Estimates, from a fitted model

Moreover, TcIn2Cl10 has an ML-estimated atomic volume Ω of 27 Å³/atom.

Working with CaHf(LaO3)2? Remember its ML-estimated atomic volume is 15.24 Å³.

pretty sure the ML-estimated atomic volume Ω of Er0.9Gd0.1 is 30.3 Å³

The ML-estimated mean atomic volume of FeNdSrO4 is generally given as 13.43 Å³/atom.